Estimates only: a machine-learned model predicted what each named method would give, and no value below is a calculation or measurement. Some random noise has been added.

At the estimated DFT-r2SCAN level, the relaxed work of adhesion for an overlayer of TiAl(101) on NiGe(111) with C impurities at 1.1e15 cm⁻² at the buried interface (remark: not checked against measurements) is about 1.4 J/m².
Turning to Ag(001) deposited over 3.0e14 atoms/cm² of F on ZnO(10-10) (remark: not checked against measurements), the estimated DFT-r2SCAN work of separation (relaxed separated slabs minus the joined interface, per unit area, with the impurity on its preferred side) amounts to about 0.8 J/m².
Estimated DFT-r2SCAN | the interface between Cu(111) and NiGe(111) containing 11.0 atoms of N per square nanometre (remark: not checked against measurements) | work of separation after relaxation | 0.8 J/m²
[estimated r2SCAN+rVV10] The relaxed separation energy per unit area for an interface holding an amount of B equivalent to 0.12 ML between Cu(001) and N-terminated tungsten carbide-type TaN(0001) (remark: this method has passed no lab check, and failed one on pairs that react) is 2.6 J/m².
Turning to the V(110)/LiTaO3(10-10) interface with 0.55 ML of C (remark: not checked against measurements), the estimated DFT-r2SCAN relaxed film-substrate work of separation amounts to 1.32 J/m².
For Hf-terminated SrHfO3(101) coated with TiAl(101), with 6.0 atoms of N per square nanometre at the boundary (remark: this method failed a lab check: a work of adhesion's change between two substrates), the impurity-modified work of separation at the estimated r2SCAN+rVV10 level of theory is 1.84 J/m².
The work of separation obtained with estimated DFT-r2SCAN for the Ta(110)/Sc2O3(110) junction incorporating S at a dose of 7.3e14 cm^-2 (remark: not checked against measurements) is 0.1 J/m².
Method: estimated DFT-r2SCAN; property: relaxed work of separation (impurity left on the energetically preferred surface); structure: a film of Re(0001) on WO3(010) with 9.9e14 atoms/cm² of H at the interface (remark: not checked against measurements); value: about 0.5 J/m².
With the estimated DFT-r2SCAN functional, the relaxed work of separation (impurity left on the energetically preferred surface) for the Ir(111)-on-baddeleyite-type HfO2(111) interface carrying O at an areal density of 12.3 nm^-2 (remark: not checked against measurements) works out to 0.15 J/m².
Checked the estimated r2SCAN+rVV10 separation energy per unit area (after relaxation, impurity kept on the side that minimizes the energy) for the TiN(001)/WSi2(001) interface after the addition of 7.3 atoms/nm² of H (remark: this method has passed no lab check, and failed one on pairs that react) and got 1.60 J/m².
With exchange and correlation described by estimated r2SCAN+rVV10, the work of adhesion (energy per area to part the interface into relaxed surfaces, leaving the impurity where the energy is lower) for the Pt(111)/IrO2(110) boundary decorated with Cl at 0.42 monolayer coverage (remark: this method has passed no lab check, and failed one on pairs that react) is about 1.3 J/m².
Estimated DFT-r2SCAN | the interface between Ir(111) and Al-terminated Ti3AlC2(0001) containing S at a coverage of 0.44 ML (remark: not checked against measurements) | impurity-modified work of separation | 0.9 J/m²
Property: relaxed adhesion energy (work per area to split the interface, minimized over which surface keeps the impurity); system: the TiN(001)-on-Mo-terminated Mo3Si(110) interface carrying Cl at an areal density of 12.9 nm^-2 (remark: this method has passed no lab check, and failed one on pairs that react); estimated r2SCAN+rVV10 value: 1.83 J/m².
